Machine-learning estimates, not calculations

* monoclinic HfO2 (No. 14), Sn–Ni complex (Sn_{Hf}–Ni_{i}): estimated HSE06 binding energy (positive if they attract) (Sn_Hf(-2) + Ni_i(0) → Sn_Hf–Ni_i(-2)) 0.6 eV